Surrogate-model predictions for known or invented materials:

orthorhombic B10 Ce2 Co7 Fe1 V3 [Pmmm, no. 47] by ML-DFT (r2SCAN) → modulus of rigidity (G) 162 GPa
rhombohedral Ca1 Sc4 Te5 [R-3m, no. 166] by ML-DFT (r2SCAN) → modulus of rigidity (G) 31.0 GPa
trigonal Ca6 Cu6 Hg3 O26 Ta3 [P3, no. 143] by ML-DFT (r2SCAN) → modulus of rigidity (G) 55 GPa
monoclinic La2 O6 Pd1 Si1 [C2/m, no. 12] by ML-r2SCAN+rVV10 → modulus of rigidity (G) 49.0 GPa
tetragonal Mn1 Ti8 [I4/mmm, no. 139] by ML-DFT (r2SCAN) → modulus of rigidity (G) 35.9 GPa
tetragonal Be1 Nb1 Pd1 Sn1 [P4mm, no. 99] by ML-DFT (r2SCAN) → modulus of rigidity (G) 51 GPa
Nb4Bi3Sb2 [P-3m1] by ML-r2SCAN+rVV10 → modulus of rigidity (G) 28.7 GPa
triclinic Cd11 Se4 Sn1 Te8 [P1, no. 1] by ML-DFT (r2SCAN) → modulus of rigidity (G) 12.8 GPa
hexagonal Co2 Cu3 Y1 [P6/mmm, no. 191] by ML-DFT (r2SCAN) → modulus of rigidity (G) 55 GPa
triclinic Ac3 Bi4 Hg3 Pb5 Tl3 [P-1, no. 2] by ML-r2SCAN+rVV10 → modulus of rigidity (G) 13.8 GPa
orthorhombic Co5 La1 P3 [Cmcm, no. 63] by ML-DFT (r2SCAN) → modulus of rigidity (G) 101 GPa
Sr2Hf7Ta14Ga3Mo7 [P-4m2] by ML-DFT (r2SCAN) → modulus of rigidity (G) 45.6 GPa
Pd3AlSi5 [Imm2] by ML-DFT (r2SCAN) → modulus of rigidity (G) 31.6 GPa
monoclinic Mo4 O3 [C2/m, no. 12] by ML-DFT (r2SCAN) → modulus of rigidity (G) 99 GPa
orthorhombic Ni8 P1 Pr2 [Amm2, no. 38] by ML-DFT (r2SCAN) → modulus of rigidity (G) 62 GPa
tetragonal Ac1 Ag1 O2 [P4/nmm, no. 129] by ML-DFT (r2SCAN) → modulus of rigidity (G) 24.0 GPa